| compound | symmetry | theory | remark | result |
|---|---|---|---|---|
| Zr$_{6}$Zn$_{23}$B | #225 | ML-r2SCAN | - | estimated electronic band gap 0.00 eV |
| CaMgSi2O6 | P1 | ML-r²SCAN+U and HSE06 | - | static ε$_{r}$ 7.9 |
| interface of GaSb with In$_{0.1875}$Al$_{0.25}$Ga$_{0.5625}$As$_{0.75}$Sb$_{0.25}$ grown on InP(001) | - | ML-HSE06 with spin–orbit coupling | this method failed a lab check | VBO (GaSb − In$_{0.1875}$Al$_{0.25}$Ga$_{0.5625}$As$_{0.75}$Sb$_{0.25}$) 0.71 eV |
| Pd$_{5}$B$_{2}$/SiGe(110) metal-semiconductor junction | - | ML-r²SCAN with HSE06 band edges | this method failed a lab check | Schottky barrier height for electrons 0.74 eV |